| compound | symmetry | case | theory | remark | result |
|---|---|---|---|---|---|
| SrCoRhGe2 | I-4m2 | - | ML-HSE06 hybrid DFT | - | estimated E_gap 0.00 eV |
| ZrNi2Si2 contact to diamond(001) | - | - | ML-r2SCAN meta-GGA | - | interface energy per unit area 3.93 J/m2 |
| amorphous Ga0.6Y0.4O1.5/4H-SiC gate stack | - | - | ML-r2SCAN with hybrid band edges | a learned potential made the glass; this method failed a lab check | conduction band offset E_c(Ga0.6Y0.4O1.5) − E_c(4H-SiC) -0.41 eV |
| Yb2MgS4 | Fd-3m | - | ML-r2SCAN+rVV10 | without LO-TO splitting | highest Γ-point phonon frequency 343 cm-1 |
| Co(10-10)–single-layer PdSe2 interface | - | - | ML-r2SCAN+rVV10 | - | ideal work of separation (unrelaxed) 3.57 J/m2 |
| Rb2Mg12TcAuSe16 | P21 | - | ML-r2SCAN+rVV10 | without LO-TO splitting | highest Γ-point phonon frequency 360 cm-1 |
| 4H SiC(0001)A/cubic C(111) | - | - | ML-r2SCAN+rVV10 with HSE06 band edges | - | valence band offset E_v(SiC) − E_v(C) -0.13 eV |
| Sr2GaAlSe5 | Cmc21 | lithium dopant on a strontium site (LiSr), at the defect's most favorable μ limit | ML-r2SCAN+rVV10 with HSE06 band edges | further charges may be stable | formation energy ΔE_f with the Fermi level at the center of the bandgap 0.31 eV |